Surrogate-model predictions

Within ML-predicted HSE06 hybrid DFT, Be incorporated on the Hf sublattice adjacent to Te incorporated on the O sublattice in baddeleyite-type HfO2 is found to have a binding energy E_b for (Be_{Hf}–Te_{O})^{2+} from Be_{Hf}^{0} + Te_{O}^{2+} (positive if bound) of 5.52 eV.

Within ML-estimated HSE06 hybrid DFT, substitutional Zn adjacent to N at an interstitial site in diamond cubic Si (space group Fd-3m) is found to have a binding energy E_b for (Zn_{Si}–N_{i})^{+} from Zn_{Si}^{0} + N_{i}^{+} (positive if bound) of 1.51 eV.

Ba incorporated on the Zr sublattice adjacent to F incorporated on the O sublattice in ordered Hf0.5Zr0.5O2 (space group Pc) (compositionally ordered alloy) was studied in ML-estimated HSE06 hybrid DFT, where its binding energy E_b for (Ba_{Zr}–F_{O})^{-} from Ba_{Zr}^{2-} + F_{O}^{+} (positive if bound) equals 0.8 eV.

Ga on C's site next to interstitial Co in 4H-SiC (space group P63mc) was studied in ML-predicted HSE06 hybrid DFT, where its binding energy E_b for (Ga_{C}–Co_{i})^{0} from Ga_{C}^{-} + Co_{i}^{+} (positive if bound) equals 0.96 eV.